About these data: all values are estimated by a machine-learned model of the named method and are neither calculated nor measured. Some random noise has been added.

For a system consisting of the Fe_i defect added to a monovacancy with one Mg substituted in its first shell in Si (remark: all defects neutral), the surrogate DFT-HSE06 binding energy of the added interstitial is about 2.93 eV.
Q: What is the surrogate DFT-HSE06 trapping energy (energy released when the neutral cluster binds one more neutral interstitial) for the defect in diamond cubic Si (Fd-3m) made by adding interstitial vanadium to a vacancy with one Te on neighbouring lattice sites? A: 3.3 eV.
Property: interstitial binding energy (relative to the existing neutral cluster and a distant neutral interstitial, positive if bound); system: the defect in α-germanium made by adding a single Zn interstitial to a vacancy decorated with one P on adjacent substitutional sites; surrogate DFT-HSE06 value: about 4.4 eV.
The surrogate DFT-HSE06 binding energy Eb (positive means attraction) for neutral defects for vanadium substituting for silicon neighboring rhenium substituting for germanium in zinc-blende Si₀.₅Ge₀.₅ (long-range-ordered alloy) is about 2.4 eV.
